Ga15O16 in P1, No. 1 by ML-r²SCAN+U => mean electron mass 1.20 m_e
Ba3SrSc6Sn8O27 in P-3m1, carriers: electrons by ML-HSE06 with spin-orbit coupling where it matters, over all directions => mean electron mass 0.71 m_e
MoNiCa2O6 in Cmc2_1, No. 36 by ML-r²SCAN+U => mean electron mass 4.9 m_e
GeBrF in P1, No. 1 by ML-r²SCAN+rVV10 => mean electron mass 0.85 m_e
C16H22Nd2O14P4 in P-1, No. 2 by ML-r²SCAN+rVV10 => mean electron mass 4.2 m_e
C14H8N6S2 in P-1, No. 2 by ML-r²SCAN+rVV10 => mean electron mass 4.3 m_e
NaPuMoO8Te in I-4, No. 82 by ML-DFT-r2SCAN => mean electron mass 2.9 m_e
C6H10O6 in C2, No. 5 by ML-r²SCAN+rVV10 => mean electron mass 5.6 m_e